Estimated by a model fitted to DFT

Task: estimate the ML-r2SCAN+rVV10 result for Fm-3m Tl2PtCl6(111) on P-3m1 MgI2(0001).
Answer: work of separation 0.2 J/m²

Q: What does ML-r2SCAN+rVV10 give for orthorhombic TaB(001) on orthorhombic ScGe(111)?
A: The work of separation is 3.3 J/m².

Task: estimate the ML-r2SCAN+rVV10 result for orthorhombic BaCl2(001) on hexagonal BeO(10-10).
Answer: work of separation 0.5 J/m²

Task: estimate the ML-r2SCAN+rVV10 result for TiO2(100) (P42/mnm) on tetragonal BiOF(001).
Answer: work of separation 0.4 J/m²

Task: estimate the ML-r2SCAN+rVV10 result for cubic Ag(100) on rhombohedral Cs2O(0001) (remark: this method failed a lab check: work of separation).
Answer: work of separation 0.4 J/m²

Q: What does ML-r2SCAN+rVV10 give for trigonal SrMg2Sb2(0001) on cubic InP(111)B?
A: The work of separation is 1.2 J/m².

Task: estimate the ML-r2SCAN+rVV10 result for cubic Ir(100) on W(100) (Im-3m).
Answer: work of separation 6.6 J/m²

Task: estimate the ML-r2SCAN+rVV10 result for orthorhombic GeS(100) on tetragonal Bi2O2Se(101).
Answer: work of separation 0.4 J/m²

Q: What does ML-r2SCAN+rVV10 give for hexagonal ScB2(11-20) on hexagonal Mg(0001)?
A: The work of separation is 2.3 J/m².

Q: What does ML-r2SCAN+rVV10 give for cubic YPd3(111) on trigonal MgI2(0001) (remark: this method failed a lab check: work of separation)?
A: The work of separation is 0.5 J/m².

Task: estimate the ML-r2SCAN+rVV10 result for TiN(110) covered by Al(001) (remark: this method has passed no lab check, and failed one on pairs that react).
Answer: work of separation 2.7 J/m²

Q: What does ML-r2SCAN+rVV10 give for Fm-3m YB12(100) on Pm-3m PrCd(100)?
A: The work of separation is 3.3 J/m².

Q: What does ML-r2SCAN+rVV10 give for orthorhombic NiB(110) on tetragonal Y2BiO2(103)?
A: The work of separation is 1.9 J/m².

Task: estimate the ML-r2SCAN+rVV10 result for Fddd TiGe2(111) on Pnma NiSi(001).
Answer: work of separation 2.2 J/m²

Q: What does ML-r2SCAN+rVV10 give for P63/mmc Re(10-10) on I4/mmm SrGa4(103)?
A: The work of separation is 2.9 J/m².

Task: estimate the ML-r2SCAN+rVV10 result for hexagonal Pt2Ge(10-10) on rhombohedral ScAlCO(01-12) (remark: this method failed a lab check: work of separation).
Answer: work of separation 2.2 J/m²

Task: estimate the ML-r2SCAN+rVV10 result for Ti(0001) on SrO-ended SrTiO3(001) (cubic perovskite structure) (remark: this method failed a lab check: a work of adhesion's change between two substrates).
Answer: work of separation 1.6 J/m²

Q: What does ML-r2SCAN+rVV10 give for I4/mmm In(001) on P63/mmc PdTe(10-11)?
A: The work of separation is 1.5 J/m².

Q: What does ML-r2SCAN+rVV10 give for orthorhombic ZrSi(001) on trigonal ZrS2(0001) (remark: this method failed a lab check: work of separation)?
A: The work of separation is 1.3 J/m².

Q: What does ML-r2SCAN+rVV10 give for NbC(110) covered by Zn(0001) (remark: this method has passed no lab check, and failed one on pairs that react)?
A: The work of separation is 2.6 J/m².

Task: estimate the ML-r2SCAN+rVV10 result for polar orthorhombic hafnia-type HfO2(210) covered by Pt3Sn(111) (remark: this method failed a lab check: a work of adhesion's change between two substrates).
Answer: work of separation 1.3 J/m²

Q: What does ML-r2SCAN+rVV10 give for Im-3m W(111) on Fm-3m TaN(100)?
A: The work of separation is 4.1 J/m².

Task: estimate the ML-r2SCAN+rVV10 result for orthorhombic Ag3Sn(100) on hexagonal YB2(11-20).
Answer: work of separation 2 J/m²

Q: What does ML-r2SCAN+rVV10 give for P42/mnm MoO2(100) on Fm-3m ZrN(100)?
A: The work of separation is 2.3 J/m².

Q: What does ML-r2SCAN+rVV10 give for hexagonal Be(10-10) on hexagonal Nb3Se4(10-10)?
A: The work of separation is 1.8 J/m².

Q: What does ML-r2SCAN+rVV10 give for trigonal MgBe2N2(10-11) on orthorhombic BaZnF4(010)?
A: The work of separation is 0.8 J/m².

Q: What does ML-r2SCAN+rVV10 give for NbB(111) covered by Re(0001) (remark: this method has passed no lab check, and failed one on pairs that react)?
A: The work of separation is 5.1 J/m².

Task: estimate the ML-r2SCAN+rVV10 result for cubic TbHg(110) on tetragonal AgInSe2(101) (remark: this method failed a lab check: work of separation).
Answer: work of separation 1.8 J/m²

Q: What does ML-r2SCAN+rVV10 give for tetragonal TaNi2(112) on tetragonal CoGa3(100)?
A: The work of separation is 3.9 J/m².

Q: What does ML-r2SCAN+rVV10 give for P63/mmc Be(0001) on Pm-3m MgAu(110)?
A: The work of separation is 2.2 J/m².

Task: estimate the ML-r2SCAN+rVV10 result for hexagonal V2GaC(10-10) on tetragonal SrNb4O6(001).
Answer: work of separation 0.8 J/m²

Task: estimate the ML-r2SCAN+rVV10 result for cubic HoTe(100) on hexagonal MgMoN2(10-12) (remark: this method failed a lab check: work of separation).
Answer: work of separation 1.5 J/m²